Ca2SiTc2P4O18 (space group C2/m) by ML-DFT (r2SCAN) (remark: without LO-TO splitting) → ω_max(Γ) 1222 cm-1
Zn(0001)/PbF2(111) interface by ML-r²SCAN+rVV10 (remark: this method failed a lab check) → work of separation 0.4 J/m²
CaRb6I4Cl4 (space group R-3, rhombohedral) by ML-r²SCAN+rVV10 → estimated band gap 4.6 eV
(100) ReO3-type HfCaF6 surface by ML-DFT (r2SCAN) → ionization potential 9.8 eV
ordered GaAs0.25P0.75 (space group P-43m, cubic), magnesium incorporated on the gallium sublattice, in the growth that favours it most by ML-r²SCAN with HSE06 band edges (remark: further charges may be stable) → formation energy with the Fermi level at midgap 0.4 eV
Ba4H2SI2O (space group C2/m, monoclinic) by ML-DFT (r2SCAN) → high-frequency dielectric constant 3.9
gallium(III) selenide (Ga2Se3) (space group I41/amd, tetragonal), selenium on the gallium site by ML-r²SCAN with HSE06 band edges (remark: further charges may be stable) → transition level ε(-/0) measured from the VBM 0.7 eV
AgMg(110)/AlPO4(10−12) interface by ML-r²SCAN+rVV10 with HSE06 band edges → electron barrier height 2.2 eV
a-SnO2-Lu2O3-In2O3-Ga2O3 (11.9 mol% Lu2O3, 9.4 mol% In2O3 and 4.4 mol% Ga2O3, balance SnO2) by ML-r²SCAN+rVV10 (remark: a learned potential made the glass) → per-atom formation energy -2.1 eV/atom
Au(001)/Mg-terminated KMgF3(001) interface by ML-r²SCAN+rVV10 with HSE06 band edges → electron barrier height 5.3 eV
RuW2Ti (space group Immm, orthorhombic), paired Ti-on-W and W-on-Ti antisites, charge: 0 by ML-DFT (r2SCAN) → E_f (close antisite pair) -0.1 eV
RuBi2Fe5O11 (space group Pba2, orthorhombic) by ML-r²SCAN and PBEsol+U → static dielectric constant 31